Approximate values from a learned model for real and hypothetical materials

ML-r2SCAN meta-GGA predicts that Hf4Zr4PdPt in No. 111 has a wavelength (dip in reflectance) of 492 nm.